compound	space group	functional	result
YTa₄S₈	P6₃/mmc	ML-r2SCAN meta-GGA	bandwidth of hyperbolic dispersion 0.26 eV
Hg₂MgCl₆	C2/m	ML-r2SCAN+rVV10	VB1–VB2 splitting 0.02 eV